Machine-learning estimates, not calculations

Calculations on B on Ga's site next to Fe on Ga's site in beta-Ga2O3 [C2/m] with surrogate HSE06 yield an association energy (Fermi level at the host's own trapped hole's level, > 0 is attractive) of -0.01 eV. Calculations on a chlorine atom occupying an oxygen lattice site paired with a sulfur atom occupying an oxygen lattice site in hexagonal lanthana with estimated HSE06 yield an association energy (Cl_O^1+ + S_O^6+ -> (Cl_O–S_O)^7+, > 0 is attractive) of -0.17 eV. Calculations on a tin atom occupying a silicon lattice site paired with a carbon self-interstitial in 4H-silicon carbide with estimated HSE06 yield an association energy (Sn_Si^0 + C_i^2+ -> (Sn_Si–C_i)^2+, > 0 is attractive) of 0.07 eV. With ML-estimated HSE06, we obtain for an iron atom occupying an aluminum lattice site paired with a gallium atom occupying an aluminum lattice site in wurtzite aluminum nitride [P63mc] an association energy (neutral pair from neutral constituents, > 0 is attractive) of -0.02 eV. With ML-predicted HSE06, we obtain for Fe on In's site next to Ta on Zn's site in InGaZnO4 [P2/m] (an ordered alloy) an association energy (Fe_In^0 + Ta_Zn^3+ -> (Fe_In–Ta_Zn)^3+, > 0 is attractive) of 0.07 eV. Calculations on a selenium atom occupying an oxygen lattice site paired with an interstitial chlorine atom in α-aluminum oxide with ML-predicted HSE06 yield an association energy (Se_O^0 + Cl_i^1+ -> (Se_O–Cl_i)^1+, > 0 is attractive) of 0.81 eV. Calculations on a hafnium atom occupying a gallium lattice site paired with a sodium atom occupying a gallium lattice site in wurtzite gallium nitride [P63mc] with ML-estimated HSE06 yield an association energy (Hf_Ga^1+ + Na_Ga^0 -> (Hf_Ga–Na_Ga)^1+, > 0 is attractive) of 0.33 eV. With estimated HSE06, we obtain for an arsenic atom occupying a molybdenum lattice site paired with a lanthanum atom occupying a molybdenum lattice site in 2H-molybdenum disulphide [P63/mmc] an association energy (As_Mo^0 + La_Mo^0 -> (As_Mo–La_Mo)^0, > 0 is attractive) of 1.06 eV. Calculations on a barium atom occupying a hafnium lattice site paired with a molybdenum atom occupying a hafnium lattice site in monoclinic hafnia with surrogate HSE06 yield an association energy (Ba_Hf^2- + Mo_Hf^1+ -> (Ba_Hf–Mo_Hf)^1-, > 0 is attractive) of 0.76 eV. With estimated HSE06, we obtain for Ag on Ti's site next to Li on Ti's site in anatase TiO2 [I41/amd] an association energy (Ag_Ti^1- + Li_Ti^3- -> (Ag_Ti–Li_Ti)^4-, > 0 is attractive) of 0.22 eV. With ML-estimated HSE06, we obtain for a gallium atom occupying an indium lattice site paired with an indium self-interstitial in cubic indium phosphide [F-43m] an association energy (p-type limit, EF = Ev, > 0 is attractive) of 0.29 eV. With estimated HSE06, we obtain for a cadmium atom occupying a lanthanum lattice site paired with an interstitial fluorine atom in rhombohedral LAO [R-3c] an association energy (Cd_La^1- + F_i^1- -> (Cd_La–F_i)^2-, > 0 is attractive) of 0.12 eV. With surrogate HSE06, we obtain for boron on a lattice site paired with an interstitial fluorine atom in cubic diamond (carbon) an association energy (neutral pair from neutral constituents, > 0 is attractive) of 0.28 eV. Calculations on a sulfur atom occupying a phosphorus lattice site paired with a strontium atom occupying a gallium lattice site in zinc blende gallium phosphide [F-43m] with ML-estimated HSE06 yield an association energy (EF = Ev + Eg/2, > 0 is attractive) of 0.79 eV. With ML-predicted HSE06, we obtain for a germanium atom occupying a silicon lattice site paired with an interstitial lithium atom in α-quartz silica an association energy (Ge_Si^0 + Li_i^1- -> (Ge_Si–Li_i)^1-, > 0 is attractive) of 2.65 eV. With surrogate HSE06, we obtain for a germanium atom occupying a tungsten lattice site paired with a magnesium atom occupying a tungsten lattice site in 2H-tungsten disulfide [P63/mmc] an association energy (n-type limit, EF = Ec, > 0 is attractive) of -1.87 eV. Calculations on a tin atom occupying a germanium lattice site paired with an yttrium atom occupying a germanium lattice site in argutite (germania) with ML-estimated HSE06 yield an association energy (Sn_Ge^0 + Y_Ge^1+ -> (Sn_Ge–Y_Ge)^1+, > 0 is attractive) of 0.09 eV. With surrogate HSE06, we obtain for a lithium atom occupying a zirconium lattice site paired with a missing oxygen atom in baddeleyite (zirconium dioxide) an association energy (Li_Zr^3- + v_O^1+ -> (Li_Zr–v_O)^2-, > 0 is attractive) of 1.29 eV. Calculations on a vacancy of Cu next to interstitial Li in Cu2O [Pn-3m] with ML-estimated HSE06 yield an association energy (EF = Ev + Eg/2, > 0 is attractive) of 1.92 eV. Calculations on a molybdenum atom occupying a tungsten lattice site paired with a niobium atom occupying a tungsten lattice site in 2H-tungsten diselenide with ML-estimated HSE06 yield an association energy (Mo_W^0 + Nb_W^1- -> (Mo_W–Nb_W)^1-, > 0 is attractive) of -0.17 eV. Calculations on Al on Si's site next to Zr on Si's site in β-Si3N4 [P63/m] with estimated HSE06 yield an association energy (Al_Si^1- + Zr_Si^0 -> (Al_Si–Zr_Si)^1-, > 0 is attractive) of -0.03 eV. With ML-estimated HSE06, we obtain for a copper atom occupying a hafnium lattice site paired with a sodium atom occupying a hafnium lattice site in ordered Hf0.5Zr0.5O2 [Pc] (ordered mixed crystal) an association energy (Fermi level at the host's own trapped hole's level, > 0 is attractive) of 0.69 eV. With surrogate HSE06, we obtain for a calcium atom occupying a magnesium lattice site paired with an interstitial nitrogen atom in MgO (magnesium oxide) [Fm-3m] an association energy (neutral pair from neutral constituents, > 0 is attractive) of 0.16 eV. With ML-estimated HSE06, we obtain for a magnesium atom occupying a tin lattice site paired with an yttrium atom occupying a tin lattice site in alpha-tin monoxide an association energy (neutral pair from neutral constituents, > 0 is attractive) of 0.27 eV.